Formula	Functional	Remark	Valence offset (film less substrate) [eV]
GdAlO3(100) [Pnma] on AlGaAs2(112) [P-4m2] [zincblende (110)]	ML-r2SCAN+rVV10 with HSE06 band edges	4f levels left out	-3.7
Cmcm InBr(010) on P21/c Ag2SiS3(001)	ML-r2SCAN+rVV10 with HSE06 band edges	-	1.1
Cmcm NaAlF4(010) on Fm-3m PbS(100)	ML-r2SCAN+rVV10 with HSE06 band edges	-	-5.6
Fm-3m SrSe(100) on I-42d CuGaS2(110)	ML-r2SCAN+rVV10 with HSE06 band edges	-	-0.3
K2PtCl4(001) [P4/mmm] on Ca3BiN(100) [Pm-3m], coincidence cell 2	ML-r2SCAN+rVV10 with HSE06 band edges	-	-3.5
Pn-3m SiC2N4(110) on F-43m InP(110), fit 3	ML-r2SCAN+rVV10 with HSE06 band edges	-	-1.7
Cu2CdSiTe4(103) [I-42m] on Y2SiO5(10-1) [C2/c]	ML-r2SCAN+rVV10 with HSE06 band edges	-	3.6
HfS2(0001) [P-3m1] on SrMg2N2(0001) [P-3m1]	ML-r2SCAN+rVV10 with HSE06 band edges	-	-1.0